BaGa2SiS6 [P1] was studied in ML-r²SCAN+rVV10, where its energy separation ΔE to the next valence band equals 0.138 eV.
K₃TaTe₂S₂ [#42] was studied in ML-r²SCAN+rVV10, where its energy separation ΔE to the next valence band equals 0.377 eV.
Within ML-r²SCAN+rVV10, Zn₁₁H₈ClN₃O [#2] is found to have an energy separation ΔE to the next valence band of 0.146 eV.
C17H12F12N12 [I-4] was studied in ML-r²SCAN+rVV10, where its energy separation ΔE to the next valence band equals 0.002 eV.
Ca₂MgSi₂O₇ (dicalcium magnesium disilicate) [#14] was studied in ML-DFT-r2SCAN, where its energy separation ΔE to the next valence band equals 0.002 eV.
Within ML-DFT-r2SCAN, Rb₂LiIr(CN)₆ [#225] is found to have an energy separation ΔE to the next valence band of 0.000 eV.
Within ML-r²SCAN+rVV10, AlGe₄Sb₅ [#1] is found to have an energy separation ΔE to the next valence band of 0.091 eV.
Within ML-r²SCAN+rVV10, Cs₃TlAg₆S₅ (cesium thallium silver sulfide) [#157] is found to have an energy separation ΔE to the next valence band of 0.012 eV.
Within ML-r²SCAN+rVV10, C14H21AlO4 [P-1] is found to have an energy separation ΔE to the next valence band of 0.079 eV.
Within ML-DFT-r2SCAN, intermetallic Na₄Sn [#198] is found to have an energy separation ΔE to the next valence band of 0.004 eV.
CdMgGe₂As₄ [#82] was studied in ML-DFT-r2SCAN, where its energy separation ΔE to the next valence band equals 0.071 eV.
Within ML-r²SCAN+rVV10, YSi₂Te₃AsS₃ [#14] is found to have an energy separation ΔE to the next valence band of 0.060 eV.
Within ML-DFT-r2SCAN, Sr₁₀Ca₅Te₃Mo₂O₃₀ [#87] is found to have an energy separation ΔE to the next valence band of 0.003 eV.
Within ML-r²SCAN+rVV10, Cs₂NaAuCl₆ (cesium sodium gold chloride) [#139] is found to have an energy separation ΔE to the next valence band of 0.083 eV.
Within ML-DFT-r2SCAN, CsBrF₄ (cesium tetrafluoridobromate(III)) [#140] is found to have an energy separation ΔE to the next valence band of 0.001 eV.
Mg₂AsI [#166] was studied in ML-r²SCAN+rVV10, where its energy separation ΔE to the next valence band equals 0.000 eV.
Fr2BBr5 [I4mm] was studied in ML-r²SCAN+rVV10, where its energy separation ΔE to the next valence band equals 0.032 eV.
Within ML-r²SCAN+rVV10, Rb₂TeSe₄ [#12] is found to have an energy separation ΔE to the next valence band of 0.424 eV.
Within ML-DFT-r2SCAN, Bi₂SeO₅ [#14] is found to have an energy separation ΔE to the next valence band of 0.002 eV.
Within ML-DFT-r2SCAN, Sr₂TeO₅ [#14] is found to have an energy separation ΔE to the next valence band of 0.001 eV.
Be₂GeON₂ [#119] was studied in ML-DFT-r2SCAN, where its energy separation ΔE to the next valence band equals 0.045 eV.
Within ML-DFT-r2SCAN, Rb2CuAlP2 [Ibam] is found to have an energy separation ΔE to the next valence band of 0.280 eV.
RbMgGaF₆ (rubidium magnesium gallium fluoride) [#74] was studied in ML-DFT-r2SCAN, where its energy separation ΔE to the next valence band equals 0.007 eV.
YNaP2O6 [C2/c] was studied in ML-DFT-r2SCAN, where its energy separation ΔE to the next valence band equals 0.048 eV.
RaMgSe₂O₈ [#164] was studied in ML-DFT-r2SCAN, where its energy separation ΔE to the next valence band equals 0.007 eV.
Within ML-r²SCAN+rVV10, Cs₂YScSe₄ (cesium yttrium scandium selenide) [#10] is found to have an energy separation ΔE to the next valence band of 0.001 eV.
NaFe₈Ag₇BiP₇S₄₄ [#62] was studied in ML-r²SCAN+rVV10, where its energy separation ΔE to the next valence band equals 0.000 eV.
Ca₂MnAsSb [#36] was studied in ML-r²SCAN+rVV10, where its energy separation ΔE to the next valence band equals 0.018 eV.
SrSm₂O₄ (strontium samarium oxide) [#227] was studied in ML-DFT-r2SCAN, where its energy separation ΔE to the next valence band equals 0.000 eV.
Within ML-DFT-r2SCAN, BaSc₂Si₂O₈ [#14] is found to have an energy separation ΔE to the next valence band of 0.000 eV.
ScIn3S6 [R3] was studied in ML-DFT-r2SCAN, where its energy separation ΔE to the next valence band equals 0.011 eV.
C₁₀H₁₀Cl₂N₂S₂Co [#15] was studied in ML-r²SCAN+rVV10, where its energy separation ΔE to the next valence band equals 0.005 eV.